## Bi₈SrBa₄ [Pmm2]
ML-r2SCAN+rVV10 results
estimated band-gap energy: 0.00 eV

## ScIn3Al8P12 [P1]
ML-r2SCAN results
estimated band-gap energy: 2.01 eV

## Al₂CaSi₂ (101) [I4/mmm]
ML-r2SCAN+rVV10 results
surface energy per unit area: 0.91 J/m^2

## ZrRu2 on InGaAs2(110)
ML-r2SCAN results
interfacial energy: 0.40 J/m^2